Estimates for ideal, clean interfaces

ML-r2SCAN+rVV10 gives Si(110) [Fd-3m] covered by PtSi(100) [Pnma] (remark: this method failed a lab check: work of separation) an ideal work of separation (W_sep) of 2.71 J/m^2.
ML-r2SCAN+rVV10 gives Na2Se(110) [Fm-3m] covered by Co2MnSi(110) [Fm-3m] (remark: this method failed a lab check: work of separation) an ideal work of separation (W_sep) of 0.92 J/m^2.